Estimates for ideal, clean interfaces

Task: estimate the ML-estimated r2SCAN+rVV10 result for the cubic iron(110)/rhombohedral gallium oxide (101̄1) interface (remark: this method failed a lab check: work of separation).
Answer: work per unit area to separate the interface into two free surfaces 2.33 J/m2